Please note that all values here are machine-learned estimates of the indicated method's results, not actual calculations or measurements. Some random noise has been added.

Next is ZnO (P63mc) with one Zn atom in an interstitial position sitting right next to the Sr-on-Zn substitution, where estimated HSE06 puts the binding energy (drop in energy from two distant neutral defects to one neutral pair) at 0.1 eV.
Estimated HSE06 puts the pair binding energy for a vacancy left by a missing Ga atom paired with one Ru atom in place of a host In atom at nearest-neighbour distance in InGaAs2 (P-4m2) (remark: all defects neutral) at 0.31 eV.
Modelling the 1NN complex of the Na_Mo substitutional defect with an extra F atom between lattice sites in bulk 2H-MoS2 with estimated HSE06, one finds that the binding energy (drop in energy from two distant neutral defects to one neutral pair) is 1.03 eV.
We report the estimated HSE06 binding energy (separated minus paired, all defects neutral) for a complex of the Cr-on-Ce substitution and an interstitial Ti atom at nearest-neighbour separation in CeO2 (Fm-3m) as 3.6 eV.
Going by estimated HSE06, the pair binding energy (energy of the isolated neutral defects minus that of the neutral pair) for a pair of adjacent defects in tetragonal SrTiO3 comprising the Cd-on-Sr substitution and one H atom in an interstitial position should be 0.87 eV.
The estimated HSE06 pairing energy (isolated neutral defects minus neutral pair, positive if bound) for one Cd atom in place of a host Si atom and substitutional Cd on the Si site side by side in Si3N4 (P63/m) is 0.21 eV.
The predicted binding energy (separated minus paired, all defects neutral) for the first-neighbour pair formed by one vanadium atom in an interstitial position and Ru substituting for Ga in zinc-blende GaP, using estimated HSE06, is about 1.9 eV.
